Surrogate-model predictions

β-Ga2O3, C-on-O substitution and Cu at a site normally held by Ga side by side by surrogate HSE06 -> energy lowering upon pairing, C_O(0) + Cu_Ga(-1) → C_O–Cu_Ga(-1) 0.96 eV
silicon, Hf_int with charge +4 by ML-HSE06 -> migration barrier 1.78 eV